ML estimates for materials that may not exist

When AgCl2H [R-3m] is calculated with ML-hybrid DFT (HSE06), the ion-clamped dielectric constant is 3.15. When Ag3CuHf2O6 [P63] is calculated with ML-DFT (r2SCAN), the ion-clamped dielectric constant is 5.63. When AuRhS2 [C2/c] is calculated with ML-DFT (r2SCAN), the CBM effective mass is 0.36 m_0. When β-Al0.5In0.5GaO3/β-Al0.25In0.5Ga1.25O3 on β-Al1.5In0.5O3(001) is calculated with an ML model of a dielectric-dependent hybrid with spin–orbit coupling (remark: this method failed a lab check), the barrier height for electrons going from β-Al0.5In0.5GaO3 to β-Al0.25In0.5Ga1.25O3 is -0.15 eV. We ran ML-r²SCAN+rVV10 on Bi3Ca6O2 [I4/mmm] and found that its modulus of rigidity is 20.8 GPa. When the KTa0.75Nb0.25O3/BaHf0.25Ti0.75O3 heterojunction (substrate: PbSnO3(001)) is calculated with an ML model of a dielectric-dependent hybrid with spin–orbit coupling (remark: this method failed a lab check), the barrier height for electrons going from KTa0.75Nb0.25O3 to BaHf0.25Ti0.75O3 is 0.04 eV. When amorphous Ta-Si-O-N (cation ratio Ta:Si = 52:48, N/(N+O) = 0.08) is calculated with ML-r²SCAN with HSE06's shift (remark: a learned potential made the glass; this method failed a lab check), the estimated E_Tauc is 4.42 eV. We ran ML-DFT (r2SCAN) on Bi3OTi5 [Imma] and found that its bulk modulus B_0 is 68 GPa. We ran ML-r²SCAN+rVV10 on the PaN (111) (Fm-3m)/ZrMo2 (110) (Fd-3m) interface (remark: this method failed a lab check) and found that its work of separation is 4.28 J/m^2. We ran ML-DFT (r2SCAN) on Sc and Mo on each other's sites in MoSc5 [P6322] (charge: 0) and found that its site-exchange energy for two neighboring atoms is 1.08 eV. When the a-HfO2/crystalline Zr3TiN4 interface is calculated with ML-DFT (r2SCAN) (remark: a learned potential made the glass), the W_sep (unrelaxed) is 2.15 J/m^2. We ran an ML model of a dielectric-dependent hybrid with spin–orbit coupling on the K0.5Ag0.5TaO3/SrHfO3 heterojunction (substrate: NdScO3(001)) (remark: this method failed a lab check) and found that its barrier height for electrons going from K0.5Ag0.5TaO3 to SrHfO3 is 2.23 eV. When BaCuS2 [P4/nmm] is calculated with ML-DFT (r2SCAN), the estimated band gap is 0.00 eV. When amorphous Ge–Si–S (46 at.% Ge, 7 at.% Si and 47 at.% S) is calculated with ML-hybrid DFT (HSE06) (remark: a learned potential made the glass), the estimated bandgap without tail states is 2.00 eV. When Ac3AsS3 [R3c] is calculated with ML-DFT (r2SCAN), the heat of formation is -2.33 eV atom⁻¹. We ran an ML model of a dielectric-dependent hybrid with spin–orbit coupling on the K0.5Na0.5Ta0.5Sb0.5O3/SrZrO3 heterojunction (substrate: NdScO3(001)) (remark: this method failed a lab check) and found that its barrier height for electrons going from K0.5Na0.5Ta0.5Sb0.5O3 to SrZrO3 is 1.07 eV. We ran ML-r²SCAN and r²SCAN+rVV10 on Br19Ge2Rb3Sb2Sr3 [P1] and found that its ion-clamped dielectric constant is 3.91. When the Zr5Si3/O-terminated diamond (110) contact is calculated with ML-r²SCAN with HSE06 band edges (remark: this method failed a lab check), the Φ_Bn is 3.14 eV. When the (10-14) surface plane of Au3CuIn2 [R-3m] is calculated with ML-DFT (r2SCAN), the surface energy σ is 0.83 J/m^2. We ran ML-DFT (r2SCAN) on La6CoRuSb2 [Fm-3m] and found that its plasma frequency is 3.28 eV. When Be2Co18Fe3MnPt3 [Cm] is calculated with ML-DFT (r2SCAN), the modulus of rigidity is 89 GPa. When BrHSeTi [R3m] is calculated with ML-r²SCAN+rVV10, the estimated band gap is 1.32 eV. When the (301) surface plane of Pd5Pt4 [I4/mmm] is calculated with ML-RPBE, the ΔE_ads(OH) at the RPBE level is 0.72 eV. We ran ML-r²SCAN+rVV10 on SbSn2 [I41/amd] and found that its heat of formation is 0.05 eV atom⁻¹. When Ga8SnO12F4 [C2/m] is calculated with ML-hybrid DFT (HSE06), the estimated band gap is 4.11 eV. When substitutional ytterbium on the nickel site in cubic nickel rhodite is calculated with ML-r²SCAN with HSE06 band edges (remark: further charges may be stable), the (0/+1) charge transition level above the VBM is 1.90 eV. When C3Y2Zr [P-3m1] is calculated with ML-r²SCAN, quasi-harmonic to first order, the direction-averaged linear expansion coefficient α_L(300 K) computed with the r2SCAN functional is 7.5 ×10⁻⁶ K⁻¹. We ran ML-r²SCAN, quasi-harmonic to first order on MgBe2N2 [I4/mcm] and found that its direction-averaged linear expansion coefficient α_L(300 K) computed with the r2SCAN functional is 9.2 ×10⁻⁶ K⁻¹. We ran ML-DFT (r2SCAN) on Ge6La3N21Si2Ti6 [P4bm] and found that its estimated band gap is 0.51 eV. We ran ML-r²SCAN+rVV10 with HSE06 band edges on a missing selenium atom in S2Sc2Se2Zn [P1] (in the growth that favours it most) (remark: further charges may be stable) and found that its defect formation energy E^f for a mid-gap Fermi level is 1.53 eV. We ran ML-r²SCAN+rVV10 with HSE06 band edges on TiTe2/single-layer PtSe2 (remark: this method failed a lab check) and found that its Φ_Bn is 0.89 eV. When the a-Hf0.8Ti0.2O2/GaN interface is calculated with ML-r²SCAN with hybrid band edges (remark: a learned potential made the glass; this method failed a lab check), the ΔE_c (Hf0.8Ti0.2O2 minus GaN) is 1.38 eV.